Estimates for ideal, clean interfaces

the orthorhombic Ag3Sn(001)/hexagonal Ti3Al(0001) interface was studied in ML-predicted r2SCAN+rVV10, where its work of separation (WoS) equals 2.88 J/m^2.
Within ML-predicted r2SCAN+rVV10, the interface between Ir(111) and SiC(110) (zinc blende type) (remark: this method failed its lab check) is found to have an interfacial cleavage energy of 4.14 J/m^2.
the tetragonal Ir3Si(001)/trigonal CdAs2O6(10-10) interface was studied in ML-predicted r2SCAN+rVV10 (remark: this method failed a lab check: work of separation), where its work of separation (WoS) equals 2.47 J/m^2.
the cubic LaMg(111)/orthorhombic CaSO4(001) interface was studied in ML-predicted r2SCAN+rVV10 (remark: this method failed a lab check: work of separation), where its work of separation (WoS) equals 0.56 J/m^2.
Within ML-predicted r2SCAN+rVV10, I4/mmm In(001) on Fm-3m Au(100) is found to have a work of separation (WoS) of 2.04 J/m^2.
Within ML-predicted r2SCAN+rVV10, the hexagonal YCo5(0001)/trigonal CaMg2Bi2(0001) interface (remark: this method failed a lab check: work of separation) is found to have a work of separation (WoS) of 2.52 J/m^2.
the cubic Co2FeAl(111)/cubic RuGe(100) interface was studied in ML-predicted r2SCAN+rVV10 (remark: this method failed a lab check: work of separation), where its work of separation (WoS) equals 3.75 J/m^2.
the hexagonal Nb3Se4(10-10)/cubic AcH2(110) interface was studied in ML-predicted r2SCAN+rVV10, where its work of separation (WoS) equals 1.25 J/m^2.
Pnma Cr3C(001) on P-3m1 SrZn2As2(10-11) was studied in ML-predicted r2SCAN+rVV10 (remark: this method failed a lab check: work of separation), where its work of separation (WoS) equals 2.54 J/m^2.
Within ML-predicted r2SCAN+rVV10, Y(0001) on Y-ended YB2(0001) (aluminium diboride structure) (remark: this method has passed no lab check, and failed one on pairs that react) is found to have an interfacial cleavage energy of 1.92 J/m^2.
Within ML-predicted r2SCAN+rVV10, the monoclinic HfS3(001)/rhombohedral BaSnF6(11-20) interface is found to have a work of separation (WoS) of 0.26 J/m^2.
Within ML-predicted r2SCAN+rVV10, the cubic AcH2(111)/cubic Th(110) interface is found to have a work of separation (WoS) of 1.6 J/m^2.
Within ML-predicted r2SCAN+rVV10, the cubic Si(111)/monoclinic Zn2V2O7(110) interface is found to have a work of separation (WoS) of 1.97 J/m^2.
Within ML-predicted r2SCAN+rVV10, the interface between W(110) and pseudobrookite-structured Ta3N5(011) (remark: this method failed its lab check) is found to have an interfacial cleavage energy of 2.56 J/m^2.
the interface between Cu3Au(111) and Ga-terminated 211 MAX-structured Ti2GaC(0001) was studied in ML-predicted r2SCAN+rVV10 (remark: this method has passed no lab check, and failed one on pairs that react), where its interfacial cleavage energy equals 2.85 J/m^2.
the interface between Fe(110) and zabuyelite-structured Li2CO3(001) was studied in ML-predicted r2SCAN+rVV10 (remark: this method failed a lab check: a work of adhesion's change between two substrates), where its interfacial cleavage energy equals 0.56 J/m^2.
Within ML-predicted r2SCAN+rVV10, the cubic V(110)/rhombohedral CaSnF6(11-20) interface (remark: this method failed a lab check: work of separation) is found to have a work of separation (WoS) of 2.67 J/m^2.
Within ML-predicted r2SCAN+rVV10, the interface between Co(0001) and Ta-terminated TaN(0001) (ε-TaN type) (remark: this method has passed no lab check, and failed one on pairs that react) is found to have an interfacial cleavage energy of 5.69 J/m^2.
Within ML-predicted r2SCAN+rVV10, the orthorhombic CuTe(001)/tetragonal YSi2(001) interface is found to have a work of separation (WoS) of 0.44 J/m^2.
the rhombohedral Ni3Se2(10-11)/trigonal CaZn2P2(0001) interface was studied in ML-predicted r2SCAN+rVV10 (remark: this method failed a lab check: work of separation), where its work of separation (WoS) equals 0.61 J/m^2.
Within ML-predicted r2SCAN+rVV10, P4/nmm ZrSiSe(001) on Fm-3m CoSi2(110) is found to have a work of separation (WoS) of 0.98 J/m^2.
the cubic NiAl(110)/trigonal Nd2O2Se(0001) interface was studied in ML-predicted r2SCAN+rVV10 (remark: this method failed a lab check: work of separation), where its work of separation (WoS) equals 1.11 J/m^2.
the tetragonal AgInS2(101)/cubic NaBr(110) interface was studied in ML-predicted r2SCAN+rVV10, where its work of separation (WoS) equals 0.36 J/m^2.
the orthorhombic YGe(001)/hexagonal ThIr5(10-10) interface was studied in ML-predicted r2SCAN+rVV10, where its work of separation (WoS) equals 3.9 J/m^2.